# Output of a DFT surrogate for real and hypothetical materials (not simulated directly)

[ML-HSE06] HfTi2GeO8 [C2], oxygen monovacancy (remark: further charges may be stable): (0/−1) thermodynamic transition level above the valence band edge = 3.94 eV
[ML-HSE06 + SOC] ZnS0.3125Se0.6875–AlAs0.5625P0.4375 heterointerface, coherently strained to (110)-oriented GaAs (remark: this method failed a lab check): conduction band discontinuity ΔEc (positive if higher in AlAs0.5625P0.4375) = 0.09 eV
[ML-r2SCAN] interface between crystalline CdTi and HfO2 (remark: a learned potential made the glass; this method failed a lab check): effective gate work function φm,eff = 3.66 eV
[an ML model of a dielectric-dependent hybrid + SOC] PbSnO3–BaTiO3 heterointerface, coherently strained to (001)-oriented SrZrO3 (remark: this method failed a lab check): conduction band discontinuity ΔEc (positive if higher in BaTiO3) = -0.17 eV
[ML-r2SCAN] W3Sc on amorphous SiO2 (remark: a learned potential made the glass): unrelaxed interfacial separation energy per unit area = 2.86 J/m^2
[ML-HSE06] SrNiPdO4 (101) surface [Imma], from the bulk band edges: ionization energy = 3.06 eV
[ML-HSE06] Ag2BiKSe4 [I-42m]: estimated bandgap = 0.00 eV
[ML-r2SCAN] SrCd2Sb2 (001) surface [P4/nmm]: work function Φ = 3.64 eV
[ML-r2SCAN+rVV10] Ir(110)/antimonene monolayer contact: unrelaxed separation energy per unit area = 3.72 J/m^2
[ML-PBEsol] Mn4InAs3 [P63/mmc], (10-12) surface: surface energy σ = 1.21 J/m^2
[ML-r2SCAN] ZrTiTe6O16 [P1]: high-frequency dielectric constant = 4.77
[ML-r2SCAN+rVV10 with HSE06 band edges] monolayer ZrS2 on TiTe2 (remark: this method failed a lab check): Ec − EF at the interface = 0.28 eV